At the ML-r2SCAN level, the dilute limit of Ba doping in palladium shows a solution energy relative to the elemental solute of 0.56 eV.

At the ML-r2SCAN level, the dilute limit of Sn doping in wolfram shows a solution energy relative to the elemental solute of 1.84 eV.